To the reader: each result here is what a machine-learned model estimates the named functional would give, not a calculation or measurement. Some random noise has been added.

For a system consisting of sodium at an interstitial site at the interface that Si (111) forms with LaB<sub>6</sub> (remark: an idealized interface), the ML-estimated r2SCAN meta-GGA dopant segregation energy (best interface site relative to the semiconductor interior, negative if the interface is preferred) is about -1.1 eV.
With the ML-estimated r2SCAN meta-GGA functional, the energy of segregation (dopant at the optimal interface site minus dopant in the semiconductor) for the Ti_i defect at the a-Hf<sub>0.6</sub>Mg<sub>0.4</sub>O<sub>1.6</sub>/Si (001) interface (remark: an idealized interface; a learned potential made the glass) works out to about -0.58 eV.
For a film of Fe (110) on Pt-terminated delafossite-type PtCoO<sub>2</sub> (0001) with an amount of fluorine equivalent to 0.25 ML at the interface (remark: not checked against measurements), ML-estimated r2SCAN meta-GGA gives the work of separation (relaxed separated slabs minus the joined interface, per unit area, with the impurity on its preferred side) as 3.04 J m⁻².
In ML-estimated HSE06 hybrid DFT, the binding energy (neutral pair relative to its separate neutral parts, positive if bound) associated with WS<sub>2</sub> monolayer with the sodium adatom sitting right next to the aluminum adatom is 1.65 eV.
For the WC (WC type)/Si (001) heterointerface hosting nitrogen substituting for Si (remark: an idealized interface), we find the ML-estimated r2SCAN meta-GGA dopant segregation energy (best interface site relative to the semiconductor interior, negative if the interface is preferred) to be about -2.98 eV.
For the dopant-decorated vacancy SnBeV in diamond-cubic Ge, ML-estimated HSE06 hybrid DFT gives the total association energy (energy released when the vacancy and all dopants come together, all species neutral) as 1.51 eV.
If ML-estimated HSE06 hybrid DFT is used for interstitial vanadium adjacent to Cu substituting for N in sinoite (disilicon dinitride oxide), the resulting binding energy of the complex (neutral defects, positive means attraction) is 3.1 eV.
ML-estimated HSE06 hybrid DFT pair binding energy (neutral pair from neutral constituents, energy cost of separating the pair) for the Cu_{Ge}–B_{i} pair in diamond-cubic Ge: 2.69 eV.
Result for Pb (111) deposited over an amount of carbon equivalent to 0.29 ML on B-terminated aluminium diboride-type ZrB<sub>2</sub> (0001) (remark: not checked against measurements), ML-estimated r2SCAN meta-GGA level, relaxed work of separation: about 0.58 J m⁻².
The predicted binding energy (positive if they attract) (between neutral defects) for a P substitutional on O neighboring a Cu interstitial ($\mathrm{P_{O}}$–$\mathrm{Cu_{i}}$) in monoclinic Ga$_{2}$O$_{3}$, using ML-estimated HSE06 hybrid DFT, is 1.83 eV.
Evaluating the Eb for neutral pair from neutral constituents (> 0 is attractive) for a pair made of Sn incorporated on the Y sublattice and N incorporated on the O sublattice (Sn_Y–N_O) in cubic yttrium oxide with ML-estimated HSE06 hybrid DFT gives 4.40 eV.
For an O self-interstitial paired with the Ag interstitial (O_i–Ag_i) in rutile germanium(IV) oxide (P4_2/mnm), ML-estimated HSE06 hybrid DFT gives the complex binding energy (> 0 is attractive) for neutral defects as 2.02 eV.
The predicted Eb (energy released on pairing) for neutral pair from neutral constituents for the Fe-Sb pair (Fe(i)–Sb(N)) in β-trisilicon tetranitride (P63/m), using ML-estimated HSE06 hybrid DFT, is 1.5 eV.
Note that the ML-estimated HSE06 hybrid DFT binding energy (positive if they attract) (between neutral defects) for Be on Ca's site next to C on F's site in CaF2 (Fm-3m) is about 1.3 eV.
